Machine-learning estimates for materials that may not exist

Calculations on interstitial N (N_i) diffusion in tetragonal KTi22N22 in P4/mmm (path: the easiest) with ML-r²SCAN on a learned potential's paths yield an activation energy for migration of 1.74 eV.
With ML-r2SCAN, we obtain for the (110) tetragonal HfTl8S7 surface in P4_3 (from the bulk band edges) a VBM depth below vacuum of 4.59 eV.
Calculations on orthorhombic Hf2O(AsO4)2 in Cmce with ML-r2SCAN yield a high-frequency dielectric constant of 3.38.
With ML-HSE06, we obtain for rhombohedral LaTa3S6 in R32 an estimated electronic band gap of 0.95 eV.
With ML-r²SCAN with HSE06's shift, we obtain for amorphous hafnium-germanium-antimony-selenium (27 at.% Hf, 34 at.% Ge, 6 at.% Sb and 33 at.% Se) (remark: a learned potential made the glass; this method failed a lab check) an estimated Tauc gap of 1.51 eV.
With ML-r2SCAN, we obtain for the Ta3Sn/CdTe(001) interface a specific interfacial energy of 0.90 J/m2.
Calculations on YSi on diamond(001) with ML-r2SCAN yield a specific interfacial energy of 3.69 J/m2.
Calculations on monoclinic C8H22N2O7 in P2_1 with ML-r²SCAN+rVV10 yield a ΔEf of -0.55 eV/atom.
With ML-r²SCAN+rVV10, we obtain for Au(100)/1L BiOI an unrelaxed W_sep of 0.48 J/m2.
Calculations on amorphous Ge23Ga6Si14Se37Te20 with an ML model of a learned potential yield a volumetric mass density of 4.34 g/cm3.
Calculations on orthorhombic Ca2NiSi3 in C222_1 with ML-r2SCAN yield a ΔEf of -0.57 eV/atom.
Calculations on NaLi2SF in I4/mcm with ML-r²SCAN+rVV10 yield a ΔEf of -2.08 eV/atom.
Calculations on a single B ↔ Zr site swap in hexagonal B3ZrSb5 in P6_3/mcm (charge: 0) with ML-r²SCAN+rVV10 yield an energy required to interchange two atoms on nearby lattice sites of 3.51 eV.
Calculations on CdSe0.3125Te0.6875/Al0.3125Ga0.6875Sb on CdSe0.6875Te0.3125(110) with ML-HSE06+SOC (remark: this method failed a lab check) yield a valence band offset Ev(first layer) − Ev(second layer) of -0.76 eV.
Calculations on rhombohedral CsRhGeSe2S2 in R3 with ML-HSE06 yield an estimated electronic band gap of 2.08 eV.
Calculations on amorphous arsenic-antimony-sulfur (27 at.% As, 44 at.% Sb and 29 at.% S) with ML-r²SCAN+D3 (remark: a learned potential made the glass) yield a formation energy of -0.03 eV/atom.
Calculations on tetragonal MgNb3Ir4 in P4/mmm with ML-r2SCAN yield a bulk elastic modulus of 236 GPa.
With ML-r²SCAN with HSE06 band edges, we obtain for Al on Sn's site in Cu2CdSnSe2S2 in Fmm2 (in the growth that favours it most) (remark: further charges may be stable) a defect formation energy with EF halfway between the VBM and CBM of 0.62 eV.
Calculations on Cu vacancy in YAl4CuAg2Se8 in Cmmm with ML-HSE06 (remark: further charges may be stable) yield an E(0/-1) - E_VBM of 0.15 eV.
Calculations on a single Sn ↔ Zr site swap in cubic Zr3Ru4Sn13 in Pm-3n (charge: 0) with ML-r2SCAN yield an energy required to interchange two atoms on nearby lattice sites of 1.33 eV.
With ML-HSE06, we obtain for the (012) surface of PtS2 in Pnma (from the bulk band edges) a VBM depth below vacuum of 6.40 eV.
With ML-r²SCAN, quasi-harmonic to first order, we obtain for Sr2Ti2O5 in Cmmm an αV/3 at 300 K (r2SCAN) of 10.3 ppm/°C.
Calculations on CSb7 in C2/m with ML-r²SCAN+rVV10 yield a ΔEf of 0.11 eV/atom.
Calculations on amorphous Sr0.6Hf0.4O1.4 on GaP with ML-r²SCAN with hybrid band edges (remark: a learned potential made the glass; this method failed a lab check) yield a CBO (insulator relative to the semiconductor) of 1.16 eV.
Calculations on orthorhombic NbRuRhPt in Pmmm with ML-r2SCAN yield a ΔEf of -0.55 eV/atom.
With ML-r²SCAN with HSE06 band edges, we obtain for a Ga-on-Cu antisite defect in tetragonal Cu2GaBSe4 in I-4 (Δμ at the growth limit of lowest defect ΔHf) (remark: further charges may be stable) a defect formation energy with EF halfway between the VBM and CBM of 2.71 eV.
With ML-r2SCAN, we obtain for triclinic Han blue (BaCuSi4O10) in P1 (evaluated at temperature T = 300 K) an isotope-pure lattice thermal conductivity (LTC) of 1.69 W/(m K).
With ML-r²SCAN+rVV10 with HSE06 band edges, we obtain for Al(110)/1L SnSe (remark: this method failed a lab check) an Ec − EF at the interface of 0.58 eV.
With ML-r²SCAN+U, we obtain for Cr and Gd on each other's sites in GdYCr2O8 in I-4m2 (charge: 0) an energy required to interchange two atoms on nearby lattice sites of 3.18 eV.
Calculations on the AlAs1−xSbx (x = 0.0625)/Al0.875Ga0.125As0.25Sb0.75 heterojunction on AlAs0.375Sb0.625(001) with ML-HSE06+SOC (remark: this method failed a lab check) yield a valence band offset Ev(first layer) − Ev(second layer) of -0.45 eV.
Calculations on amorphous Ir93Zr2P5 with ML-r2SCAN (remark: a learned potential made the glass; the modulus is about 15% above a fully relaxed glass's) yield a Young's modulus E of 175 GPa.
Calculations on tetragonal MgMn3Cu6Se7 in P4_1 with ML-HSE06 yield an estimated electronic band gap of 1.52 eV.